Estimates, from a fitted model

# ML-estimated Debye temperature [K]; ML-estimated incompressibility [GPa]; ML-estimated volume per atom [Å³/atom]; ML-estimated formation energy [eV/atom]
Ba₀.₃₁Sr₀.₆₉Pb₃: 132 35.9 32 -0.43
In₄Cu: 174 52 23 -0.04
Ce₂Mg₃Cu₉As₇ (No. 174): 276 86 16.9 -0.54
SrAg₂GeSe₄: 176 40.6 25 -0.77
ZrNiSn₀.₉₂In₀.₀₈ (No. 216): 386 125 19.0 -0.73
As6Ce3Sn2: 243 69 25 -1.0
Tl₄P₃: 145 32.5 26 -0.03
TiSnPt4: 253 208 16.0 -0.70
Gd₂₀Mo₄Se: 186 47.3 29 -0.19
Mg₃Ta₂Ni₂O₁₀: 533 169 10.5 -2.7
Ti₃Al₀.₆₃Ga₀.₃₇: 467 110 16.7 -0.29
YTi₆Sn₆: 372 104 20 -0.52
Mn4V2Si2NiP27: 623 123 14.9 -0.37
AgIr₂Te₃.₈₈S₀.₁₂: 145 81 24 -0.25
Ir₀.₅₈Rh₀.₁₄₄Ni₀.₂₁₆Se₂: 247 108 18.8 -0.41
Be₅SeTe₄ (No. 156): 346 69 21 -0.57
RuGe₀.₄₁Sb₂Te₀.₅₉: 256 92 23 -0.27
FeAs2Ir: 326 179 14.9 -0.32
TaAlNi₁.₉₈Fe₀.₀₂: 285 189 13.2 -0.43
RbYbTe (No. 194): 143 19.8 40 -1.2
Ir₀.₅La₀.₅Te₂: 184 56 28 -0.8
Tm₂W₂O₇: 398 177 12.2 -2.9
Lu₀.₄₆Sc₀.₅₄RuSi: 340 151 16.4 -0.9
Al₁.₀₁Co₀.₄₈₅₁Zn₀.₀₀₉₉Ni₀.₄₉₅: 540 165 12.0 -0.60